Properties predicted by machine learning (not first-principles results):

orthorhombic LaScO$_3$(001) covered by wurtz-stannite Cu$_2$MgSiS$_4$(110), coincidence cell 2
functional: ML-r²SCAN+rVV10 with HSE06 band edges
valence offset (film less substrate): 1.78 eV

orthorhombic MgB$_2$C$_2$ (space group Cmce, No. 64), substitutional Al on the Mg site ($\mathrm{Al_{Mg}}$)
functional: ML-HSE
remark: further charges may be stable
transition level above valence band (+1/0): 1.77 eV

V$_3$Pd/AlP(001) metal-semiconductor junction
functional: ML-r²SCAN with HSE06 band edges
remark: this method failed a lab check
electron barrier: 0.67 eV

rhombohedral GdLuI$_6$ (space group R3, No. 146)
functional: ML-r²SCAN+rVV10
mean electron effective mass: 8.0 electron masses

Cu2Mn6Sb16O33 (space group P1)
functional: ML-r²SCAN+U
formation energy: -1.54 eV per atom

Y2ZnAg3 (space group P4mm)
functional: ML-r²SCAN
plasma frequency: 4.04 eV

trigonal CaZn$_2$P$_2$(0001) on a monoclinic In$_2$Ge$_2$O$_7$(010) substrate
functional: ML-r²SCAN+rVV10
remark: this method failed a lab check
work of separation: 1.34 J/m²

HfScZn7Mo21 (space group P63mc), (0001) surface
functional: ML-RPBE
adsorption energy of OH by RPBE: -1.30 eV

Ba2MgIrO6 (space group Fm-3m)
functional: ML-r²SCAN
formation energy: -2.31 eV per atom

Na2CaSnF8 (space group I-4m2), neutral F vacancy, F-rich
functional: ML-r²SCAN+U
formation energy: 4.90 eV

La5AgTe8 (space group I222)
functional: ML-r²SCAN+rVV10
mean electron effective mass: 0.59 electron masses

trigonal GdAl$_{35}$N$_{36}$ (space group P3m1, No. 156)
functional: ML-r²SCAN
electronic permittivity: 4.37

AgTi/SiO$_2$
functional: ML-r²SCAN
remark: a learned potential made the glass; this method failed a lab check
effective work function: 3.86 eV

cubic Mg$_3$Sb$_2$ (space group Ia$\bar{3}$, No. 206)
functional: ML-r²SCAN
mean lattice thermal conductivity with one isotope of each element at 300 K by the Boltzmann equation in r2SCAN: 4.1 W/(m K)

(331) cubic LiTl$_5$O$_8$ surface (space group F$\bar{4}$3m, No. 216)
functional: ML-r²SCAN
surface energy: 0.70 J/m²

Nb2O5 (space group F-43m)
functional: ML-r²SCAN+rVV10
formation energy: -2.82 eV per atom